Compound	Symmetry	Method	Compression modulus [GPa]
cubic Ru<sub>2</sub>MnSi	Fm-3m, no. 225	ML-r2SCAN	263
orthorhombic Sc<sub>9</sub>TiZn<sub>6</sub>Ge<sub>10</sub>	Cmcm, no. 63	ML-r²SCAN+rVV10	97
Mn2IrPd	P4/mmm	ML-r2SCAN	178
monoclinic FeIr<sub>12</sub>Au<sub>9</sub>C	Pc, no. 7	ML-r2SCAN	235
BaNiInO4	Cm	ML-r²SCAN+U	114
trigonal V<sub>5</sub>CoCuGeOs<sub>5</sub>Pd<sub>6</sub>	P-3m1, no. 164	ML-r2SCAN	242
PrCu3Ge2	P6/mmm, hexagonal	ML-r2SCAN	107
orthorhombic RhRe	Cmmm, no. 65	ML-PBEsol	349